Output of a DFT surrogate for real and hypothetical materials (not simulated directly).

When BeSi54As9Se9 in Pm is calculated with ML-r2SCAN meta-GGA, the rigidity modulus is 26.4 GPa. When diamond(111) contacted by Mo₂C is calculated with ML-r2SCAN meta-GGA, the interface energy is 3.84 J/m2.